# Approximate values from a learned model for known or invented materials (not first-principles results)

| crystal | space group | theory | Im ε_inter at ħω = 5 eV |
|---|---|---|---|
| La2HfAu | C2/m | ML-r2SCAN+rVV10 | 6.04 |
| SrSc2Al5Fe2 | R-3m | ML-r²SCAN | 8.17 |
| La2CuN | Cmce | ML-r²SCAN | 6.55 |
| Cr2PdO | C2/m | ML-r²SCAN | 6.39 |
| Sc2MgZn2 | P4/mbm | ML-r²SCAN | 8.08 |
| Sr2Ga2PdPtAu4 | I4mm | ML-r²SCAN | 4.75 |
| Pd6Au2BP | R-3 | ML-r²SCAN | 6.53 |
| TiZnPt | Pnma | ML-r²SCAN | 10.6 |
| TaRu6In | P4/mmm | ML-r²SCAN | 9.4 |
| Sr2AuGaP | P2_1/m | ML-r2SCAN+rVV10 | 6.14 |
| ordered SiGa2.5Al0.5 | P-1 | ML-r²SCAN | 3.76 |
| MgIrPt4 | Cmcm | ML-r²SCAN | 5.47 |